Estimates from a network trained on simulations for possibly hypothetical materials (not calculations)

| Crystal | Space group | Functional | C12 [GPa] |
|---|---|---|---|
| La2Ge3 | No. 71 | ML-r2SCAN | 47 |